Sb7O5F11 (C2) by ML-r2SCAN meta-GGA → predicted band gap 4.29 eV
BaPd2P4 (Fddd, orthorhombic) by ML-r2SCAN meta-GGA → predicted band gap 0.00 eV
Hf2TiRuO8 (P2, monoclinic) by ML-r²SCAN+rVV10 → predicted band gap 0.48 eV
Pr2CoTiO6 (P21/c) by ML-r²SCAN+U (remark: 4f levels left out) → predicted band gap 2.94 eV